# Neural-network predictions (not first-principles results)

When W3Re deposited on amorphous Al2O3 is calculated with ML-r²SCAN (remark: a learned potential made the glass; this method failed a lab check), the metal gate effective work function is 4.09 eV.
We ran ML-r²SCAN on Y3Nb deposited on amorphous Al2O3 (remark: a learned potential made the glass; this method failed a lab check) and found that its metal gate effective work function is 3.40 eV.
We ran ML-r²SCAN on BeZr on amorphous Al2O3 (remark: a learned potential made the glass; this method failed a lab check) and found that its metal gate effective work function is 3.64 eV.
When largely disordered Tc3Pt on amorphous Al2O3 with 2 O/nm² between them is calculated with ML-r²SCAN (remark: a learned potential made the glass; this method failed a lab check), the metal gate effective work function is 4.82 eV.
We ran ML-r²SCAN on Bi3Ta deposited on amorphous HfO2 (remark: a learned potential made the glass; this method failed a lab check) and found that its metal gate effective work function is 4.35 eV.
We ran ML-r²SCAN on Mo3Lu deposited on amorphous Al2O3 (remark: a learned potential made the glass; this method failed a lab check) and found that its metal gate effective work function is 3.57 eV.
When Ca3Si deposited on amorphous ZrO2 is calculated with ML-r²SCAN (remark: a learned potential made the glass; this method failed a lab check), the metal gate effective work function is 3.52 eV.
When Pt3Cu deposited on amorphous Al2O3 is calculated with ML-r²SCAN (remark: a learned potential made the glass; this method failed a lab check), the metal gate effective work function is 5.16 eV.
When V3Bi deposited on amorphous HfO2, with 4.5 interfacial O atoms per nm² is calculated with ML-r²SCAN (remark: a learned potential made the glass; this method failed a lab check), the metal gate effective work function is 4.13 eV.
When Zn3Y deposited on amorphous HfO2 is calculated with ML-r²SCAN (remark: a learned potential made the glass; this method failed a lab check), the metal gate effective work function is 3.41 eV.
We ran ML-r²SCAN on crystalline Al3Ta deposited on amorphous Al2O3 (remark: a learned potential made the glass; this method failed a lab check) and found that its metal gate effective work function is 3.74 eV.
We ran ML-r²SCAN on crystalline MoAlN2 deposited on amorphous Al2O3, with 2 interfacial O atoms per nm² (remark: a learned potential made the glass; this method failed a lab check) and found that its metal gate effective work function is 4.09 eV.
When Zn3Bi deposited on amorphous ZrO2 is calculated with ML-r²SCAN (remark: a learned potential made the glass; this method failed a lab check), the metal gate effective work function is 4.00 eV.
When WAl3 on amorphous ZrO2 is calculated with ML-r²SCAN (remark: a learned potential made the glass; this method failed a lab check), the metal gate effective work function is 3.71 eV.
We ran ML-r²SCAN on crystalline MoTiN2 deposited on amorphous HfSiO4 (remark: a learned potential made the glass; this method failed a lab check) and found that its metal gate effective work function is 4.03 eV.
We ran ML-r²SCAN on crystalline TaZrN2 deposited on amorphous HfO2 (remark: a learned potential made the glass; this method failed a lab check) and found that its metal gate effective work function is 4.29 eV.